# Estimates from a network trained on simulations for materials that may not exist (not first-principles results)

With ML-r2SCAN meta-GGA, we obtain for a largely disordered Ru<sub>3</sub>Ca electrode on amorphous ZrO<sub>2</sub>, interfacial oxygen 4.5 nm⁻² (remark: a learned potential made the glass; this method failed a lab check) an eWF of 3.87 eV.